compound	symmetry	functional	r2SCAN gap with SOC [eV]
Ge3N2F6	Pa-3	ML-r2SCAN + spin-orbit coupling	4.4
tetragonal InK2BS4	I-4, no. 82	ML-r2SCAN + spin-orbit coupling	3.0
monoclinic H9C15I2N3Cl4	P21/m, no. 11	ML-r2SCAN + spin-orbit coupling	2.5
tetragonal CdCaI4	I41/amd, no. 141	ML-r2SCAN + spin-orbit coupling	2.9
Bi6H6N2O3	P-1	ML-r2SCAN + spin-orbit coupling	1.5
triclinic SnK4GeSe6	P1, no. 1	ML-r2SCAN + spin-orbit coupling	2.1
monoclinic C11H7N	P21, no. 4	ML-r2SCAN + spin-orbit coupling	2.6
trigonal ordered CaAs0.5P0.5	P3m1, no. 156	ML-r2SCAN + spin-orbit coupling	0.3
orthorhombic BaLiNaH4	Cmcm, no. 63	ML-r2SCAN + spin-orbit coupling	3.1
Ba9Al5InSb12	Cmce	ML-r2SCAN + spin-orbit coupling	0.6
monoclinic SnRb	P21/c, no. 14	ML-r2SCAN + spin-orbit coupling	1.1
triclinic RuSr4N4	P-1, no. 2	ML-r2SCAN + spin-orbit coupling	0.2
cubic YAgCs2F6	Fm-3m, no. 225	ML-r2SCAN + spin-orbit coupling	3.8
tetragonal MoHfMgO6	P42nm, no. 102	ML-r2SCAN + spin-orbit coupling	2.1
triclinic SrGe2O5	P-1, no. 2	ML-r2SCAN + spin-orbit coupling	3.2
Cs2FrGaP2	Ibam	ML-r2SCAN + spin-orbit coupling	1.2
orthorhombic C5H4ClPO	Fdd2, no. 43	ML-r2SCAN + spin-orbit coupling	3.7
Rb2PtBr2F4	I4/mmm	ML-r2SCAN + spin-orbit coupling	1.9
orthorhombic LiScB4F16	Ccc2, no. 37	ML-r2SCAN + spin-orbit coupling	7.0
rhombohedral Al3KRb2F12	R-3m, no. 166	ML-r2SCAN + spin-orbit coupling	8.0
monoclinic Hf2P2O7	P21/c, no. 14	ML-r2SCAN + spin-orbit coupling	3.4
monoclinic TlICl2	P21/c, no. 14	ML-r2SCAN + spin-orbit coupling	1.8
trigonal AcBaIO6	P312, no. 149	ML-r2SCAN + spin-orbit coupling	3.1
monoclinic Ca5BaTe6	C2/m, no. 12	ML-r2SCAN + spin-orbit coupling	1.7